A fitted model's guesses for materials that may not exist (not calculations):

Calculations on In3MoO6 (Ia-3) with ML-r2SCAN+U yield a hole mass of 7 m_0.
With ML-DFT (r2SCAN), we obtain for the (010) face of AuScO3 (#65) an ionization potential of 6.6 eV.
Calculations on MgAu2Ag4 (#136) with ML-DFT (r2SCAN) yield an ωp of 6.7 eV.
With ML-r2SCAN+rVV10, we obtain for the (014) face of Cs6KPb5Br18 (#2) a γ_surf of 0.2 J/m².